Zr5Ga3N (P63/mcm) by ML-r²SCAN -> interband ε2 averaged over 800–2500 nm 28.9
LaCoRhGa2 (P4/mmm) by ML-r²SCAN -> T_vis of a 10 nm film 25.9 %
C2H10BSn (P212121) by ML-r2SCAN+rVV10 shifted to the HSE06 gap -> birefringence value (Δn) at λ = 589 nm 0.032
cubic Li₂S (111) on top of hexagonal CdSe (11-20) by ML-r2SCAN+rVV10 -> minimum interfacial distance 2.51 Å
Sc₃Ge₂PdSn₃ (P-62m, hexagonal) by ML-r²SCAN -> density of states at the Fermi level with spin-orbit coupling 0.569 per eV per atom
Sr₆V₂PO (P2₁/c, monoclinic) by ML-r2SCAN+rVV10 -> current spin polarisation P -16 %
CuAu(101) on CaSnO3(001) (orthorhombic perovskite structure) by ML-r2SCAN+rVV10 (remark: this method failed a lab check) -> work of adhesion (capped at twice the metal surface energy) 1.24 J/m²
Ca2Pd4RuSb3 (P-4m2) by ML-r²SCAN -> C33 133 GPa
Ba3(PO4)2 (R-3m), N on O's site by ML-HSE06 (remark: further charges may be stable) -> (0/-1) acceptor level below the conduction band 4.21 eV
AgBe₂InSe₄ (P-1, triclinic) by ML-r2SCAN+rVV10 -> elastic modulus 70 GPa
YTiNbO6 (P21/c), interstitial N by ML-r2SCAN, against HSE06's band edges -> ionisation energy of the defect's deepest level with respect to the closer band edge 2.49 eV
NiCoSe₄ (P2/m, monoclinic) by ML-r2SCAN+rVV10 -> real part of the relative permittivity at 633 nm -1.0